Estimated by a model fitted to DFT

crystal	space group	system	method	remark	result
alpha-aluminium oxide	R-3c, No. 167	C-Be pair (C_Al–Be_Al)	estimated HSE06 hybrid DFT	shallow levels aren't counted	trap level Et − Ev (+/0) 1.28 eV
zincblende carborundum	-	Be-B pair (Be_Si–B_Si)	ML-estimated HSE06 hybrid DFT	shallow levels aren't counted	trap level Et − Ev (2-/3-) 2.05 eV
cubic Y2O3	Ia-3	Be on Y's site next to a vacancy of O	ML-HSE06 hybrid DFT	shallow levels aren't counted	trap level Et − Ev (0/-) 4.75 eV
beta-gallia	C2/m, No. 12	C-Na pair (C_i–Na_Ga)	ML-estimated HSE06 hybrid DFT	shallow levels aren't counted	trap level Et − Ev (-/2-) 4.11 eV
zircon (ZrSiO4)	-	Fe-K pair (Fe_i–K_Si)	surrogate HSE06 hybrid DFT	shallow levels aren't counted	trap level Et − Ev (2-/3-) 5.64 eV
bixbyite indium sesquioxide	-	Zr-O pair (Zr_In–O_In)	surrogate HSE06 hybrid DFT	shallow levels aren't counted	trap level Et − Ev (2+/+) 1.78 eV
magnesia	-	N-Li pair (N_i–Li_Mg)	ML-predicted HSE06 hybrid DFT	shallow levels aren't counted	trap level Et − Ev (-/2-) 3.79 eV
tetragonal strontium titanium oxide	I4/mcm, No. 140	Zn-Lu pair (Zn_Ti–Lu_Ti)	estimated HSE06 hybrid DFT	shallow levels aren't counted	trap level Et − Ev (0/-) 0.46 eV